# Approximate values from a learned model for possibly hypothetical materials

When amorphous In2O3/PbO-doped SnO2 (14.3 mol% In2O3 and 4.6 mol% PbO) is calculated with ML-r2SCAN+rVV10 (remark: a learned potential made the glass), the mass density is 6.73 g/cm^3. When amorphous Sn16Ge8Se76 is calculated with ML-r2SCAN+rVV10 (remark: a learned potential made the glass), the mass density is 4.58 g/cm^3. When amorphous Ge43Te40Se17 is calculated with ML-r2SCAN+rVV10 (remark: a learned potential made the glass), the mass density is 5.22 g/cm^3. When amorphous GeO2/Ga2O3-doped ZnO (7.4 mol% GeO2 and 6.4 mol% Ga2O3) is calculated with ML-r2SCAN+rVV10 (remark: a learned potential made the glass), the mass density is 5.38 g/cm^3. When a-Zr$_{0.96}$Nb$_{0.04}$O$_{x}$N$_{y}$ (N/(N+O) = 0.5) is calculated with ML-r2SCAN+rVV10 (remark: a learned potential made the glass), the mass density is 5.59 g/cm^3. When amorphous Al0.61Zr0.39O0.68N0.68 is calculated with ML-r2SCAN+rVV10 (remark: a learned potential made the glass), the mass density is 4.24 g/cm^3. When amorphous In61Ga22Ag17 oxide is calculated with ML-r2SCAN+rVV10 (remark: a learned potential made the glass), the mass density is 6.67 g/cm^3. We ran ML-r2SCAN+rVV10 on amorphous Te52S38La10 (remark: a learned potential made the glass) and found that its mass density is 4.86 g/cm^3. When amorphous Fe61B15Co14Ta10 is calculated with ML-r2SCAN meta-GGA (remark: a learned potential made the glass), the mass density is 9.08 g/cm^3. We ran ML-r2SCAN+rVV10 on amorphous Si89Ta11 (remark: a learned potential made the glass) and found that its mass density is 4.86 g/cm^3. When amorphous Ga84Zr16 oxynitride with 47% N is calculated with ML-r2SCAN+rVV10 (remark: a learned potential made the glass), the mass density is 5.37 g/cm^3. When amorphous Se90Mg10 oxide is calculated with ML-r2SCAN+rVV10 (remark: a learned potential made the glass), the mass density is 4.09 g/cm^3. We ran ML-r2SCAN+rVV10 on amorphous SiO2-CaO-ZnO (21 mol% CaO and 6 mol% ZnO, balance SiO2) (remark: a learned potential made the glass) and found that its mass density is 2.60 g/cm^3. We ran ML-r2SCAN+rVV10 on amorphous Hf0.8Sc0.2O0.76N0.76 (remark: a learned potential made the glass) and found that its mass density is 8.97 g/cm^3. When amorphous Hf0.51Na0.32Ta0.1Sn0.07O0.7N0.58 is calculated with ML-r2SCAN+rVV10 (remark: a learned potential made the glass), the mass density is 7.76 g/cm^3. When amorphous Te87Ge10S3 is calculated with ML-r2SCAN+rVV10 (remark: a learned potential made the glass), the mass density is 5.52 g/cm^3. When amorphous Al2O3-doped TiO2 (22.7 mol% Al2O3) is calculated with ML-r2SCAN+rVV10 (remark: a learned potential made the glass), the mass density is 3.69 g/cm^3. When amorphous Si0.59Ca0.21Al0.2O0.22N0.98 is calculated with ML-r2SCAN+rVV10 (remark: a learned potential made the glass), the mass density is 3.00 g/cm^3. We ran ML-r2SCAN+rVV10 on amorphous Al85Bi15 oxynitride with 18% N (remark: a learned potential made the glass) and found that its mass density is 4.30 g/cm^3. When amorphous Nb2O5-TiO2-SiO2-In2O3 (31.4 mol% TiO2, 25.7 mol% SiO2 and 1.4 mol% In2O3, balance Nb2O5) is calculated with ML-r2SCAN+rVV10 (remark: a learned potential made the glass), the mass density is 3.88 g/cm^3. When amorphous Si0.95La0.05O1.25N0.49 is calculated with ML-r2SCAN+rVV10 (remark: a learned potential made the glass), the mass density is 2.75 g/cm^3. We ran ML-r2SCAN+rVV10 on amorphous In2O3-ZnO-ZrO2 (33.3 mol% ZnO and 33.3 mol% ZrO2, balance In2O3) (remark: a learned potential made the glass) and found that its mass density is 6.21 g/cm^3. We ran ML-r2SCAN meta-GGA on amorphous Ti54B25W21 (remark: a learned potential made the glass) and found that its mass density is 7.92 g/cm^3. When amorphous CaO-B2O3-SiO2-Al2O3 (34.4 mol% SiO2, 18.5 mol% B2O3 and 8.9 mol% Al2O3, balance CaO) is calculated with ML-r2SCAN+rVV10 (remark: a learned potential made the glass), the mass density is 2.58 g/cm^3.